- KH10C6N5O3 (P-1): ML-r²SCAN+rVV10 universal anisotropy index A^U 4.5
- Mg2AsZn3S8 (R-3m): ML-DFT-r2SCAN universal anisotropy index A^U 1.55
- Ag1 Co1 Cu2 (Cmmm): ML-DFT-r2SCAN universal anisotropy index A^U 2.58
- Ba7Mn5Ni7As18 (Cm): ML-r²SCAN+rVV10 universal anisotropy index A^U 0.55
- La6Ga12Pt17Rh (F-43m): ML-DFT-r2SCAN universal anisotropy index A^U 0.102
- TaNbSi2P2 (P4mm): ML-DFT-r2SCAN universal anisotropy index A^U 0.284
- Al3 In2 O12 Y3 (Ia-3d): ML-DFT-r2SCAN universal anisotropy index A^U 0.0273
- Cu1 Ga3 In2 (P3m1): ML-DFT-r2SCAN universal anisotropy index A^U 1.40